Surrogate-model predictions

ML-HSE06 run on h-BN in P63/mmc, Ni at an interstitial site next to Zr substituting for B (remark: shallow levels aren't counted) finished: transition level below conduction band (+1/0) = 2.2 eV
ML-predicted r2SCAN run on polar orthorhombic HfO2, Cr in interstitial configuration, q = +1 finished: migration energy = 2.68 eV
ML-HSE06 run on rhombohedral perovskite LaAlO3, complex of substitutional F on the O sublattice and interstitial Cu (remark: shallow levels aren't counted) finished: +3/+2 level, VBM-referenced = 2.01 eV
ML-predicted HSE06 run on Y3Al5O12 in Ia-3d, I_int(-1), garnet finished: hopping barrier for long-range diffusion = 1.12 eV
estimated HSE06 run on A-La2O3, Mg_La-Se_O complex finished: energy released by the reaction Mg_La(+1) + Se_O(+4) → Mg_La–Se_O(+5) = 2.87 eV
estimated HSE06 run on 4H-SiC, Au at a Si site next to a B_Si substitution (remark: shallow levels aren't counted) finished: (-2/-3) level measured from the valence band maximum = 2.31 eV
ML-predicted r2SCAN run on Si in Fd-3m, interstitial magnesium diffusion, diamond-cubic, charge 0 finished: rate-limiting migration barrier = 1.29 eV
surrogate HSE06 run on ZrO2, Fe on the Zr site paired with a Zr vacancy in charge state 0, monoclinic finished: rate-limiting migration barrier = 3.08 eV